At the ML-HSE level, triclinic C10H12ClNO3S in P-1, No. 2 shows an estimated E_gap of 4.72 eV.